Estimates for ideal, clean interfaces

TiB2(0001) on NaN3(01-12) by ML-estimated r2SCAN+rVV10 (remark: this method failed a lab check: work of separation) -> interfacial work of separation 1.3 J/m²
Ni3S2(10-11) on CuSe2(101) by ML-estimated r2SCAN+rVV10 -> interfacial work of separation 0.9 J/m²
Nb5Te4(100) on ZrC(100) by ML-estimated r2SCAN+rVV10 -> interfacial work of separation 0.4 J/m²
MgPdF6(0001) on FeP2(010) by ML-estimated r2SCAN+rVV10 -> interfacial work of separation 3.3 J/m²